# Estimates from a network trained on simulations for real and hypothetical materials

AgSiF6(01-1) slab (space group P-1); ML-r²SCAN; surface energy: 0.3 J/m²
DySb2AsSe6 (space group P21/m), point defect Se_Dy; ML-HSE06 (remark: further charges may be stable; 4f levels left out); transition level above valence band (+1/0): 0.3 eV
RbAu (110)/Ta3N5 (110) junction; ML-r²SCAN+rVV10 (remark: this method failed a lab check); work of separation: 0.9 J/m²
La6IrNiIn2 (space group I4mm); ML-r²SCAN; energy of formation: -0.5 eV per atom
Yb2O2(CN2) (space group P-3m1), (0001) face; ML-r²SCAN; ionization potential: 6.0 eV
KNbO3/Sr0.5Pb0.5Hf0.75Sn0.25O3 on PbHfO3(001); an ML model of a dielectric-dependent hybrid + spin-orbit coupling (remark: this method failed a lab check); electron barrier from the first layer into the second: 2.1 eV
C2/m TaSb2(001) on P-4m2 InGaSb2(100) [zincblende (110)]; ML-r²SCAN+rVV10 with HSE06 band edges (remark: this method failed a lab check); electron barrier: 0.1 eV
rhombohedral BaTiO3 (11-20)/SnTe (111) junction; ML-r²SCAN+rVV10 (remark: this method failed a lab check); work of separation: 0.5 J/m²
Ba3Sr3Sb2P4 (space group P-62m), Ba vacancy migration, ion charge: 2, path: the easiest; ML-HSE06 on a learned potential's paths; migration barrier: 1.1 eV
Ra3GeO(11-3) slab (space group P-1), from the bulk band edges; ML-HSE06; ionization potential: 2.2 eV
Sr (0001)/CuBr (110) interface; ML-r²SCAN+rVV10 with HSE06 band edges (remark: this method failed a lab check); electron barrier: 0.5 eV
Sr3Ti2O7 (space group I4/mmm), Al on Ti's site, in the growth that favours it most; ML-r²SCAN with HSE06 band edges (remark: further charges may be stable); formation energy with Fermi level in mid gap: -0.2 eV
Ca4Zr3TiSe12 (space group P-1), point defect Al_Ti; ML-r²SCAN with HSE06 band edges (remark: further charges may be stable); transition level above valence band (0/-1): 0.1 eV
SrTi4O9(110) slab (space group Pmmn), from the bulk band edges; ML-r²SCAN; ionization potential: 6.9 eV
Sc6Y2Al (space group P-3); ML-r²SCAN; energy of formation: -0.1 eV per atom
NiMnSc2O6 (space group P21/c), (112) surface; ML-r²SCAN+U; ionization potential: 6.3 eV
YPd3 (111)/LaOF (101) interface; ML-r²SCAN+rVV10 with HSE06 band edges (remark: this method failed a lab check); electron barrier: 2.9 eV
RbFrLiFeF6 (space group F-43m); ML-r²SCAN, quasi-harmonic to first order; mean linear thermal expansion at 300 K by r2SCAN: 36 10⁻⁶/K
AlGaP2 (space group P-4m2), Al migration by the interstitial mechanism, charge: 3, path: the easiest; ML-HSE06 on a learned potential's paths; migration barrier: 1.3 eV
TiNi9Ga2 (space group P4/mmm); ML-r²SCAN; estimated band gap: 0.0 eV
DyFeGa5(100) slab (space group P4/mmm); ML-r²SCAN; work function: 4.2 eV
Ba2Ti3O8(100) slab (space group C2/m), from the bulk band edges; ML-HSE06; ionization potential: 3.2 eV
ordered InAs0.8P0.2 (space group Cm), point defect As_In; ML-r²SCAN with HSE06 band edges (remark: further charges may be stable); transition level above valence band (0/-1): 1.1 eV
LaPt on amorphous Al2O3; ML-r²SCAN (remark: a learned potential made the glass); unrelaxed work of separation: 2.3 J/m²
Mo (110)/B-terminated ScB2 (11−21) stack; ML-r²SCAN+rVV10 (remark: this method failed a lab check); work of separation: 5.2 J/m²
ScSCl(121) slab (space group Pmmn); ML-r²SCAN+D4; ionization potential: 6.9 eV
B3H6BrLiO2 (space group P21/c); ML-r²SCAN+rVV10; hole mass: 12 m_e
amorphous As17Se83; ML-r²SCAN+D3 (remark: a learned potential made the glass); estimated gap without tail states: 1.6 eV
ZrRuCo (space group P-62m); ML-r²SCAN; plasma frequency: 2.7 eV
HgCd5Te2Se4 (space group C2); ML-HSE06; estimated band gap: 1.1 eV
Li7CdSi4As9 (space group Ibam), temperature: 300; ML-r²SCAN; mean lattice thermal conductivity with one isotope of each element at 300 K by the Boltzmann equation in r2SCAN: 1.4 W/(m K)
ScCo/α-Ga2O3 (11-20); ML-r²SCAN with HSE06 band edges (remark: this method failed a lab check); electron barrier: 0.3 eV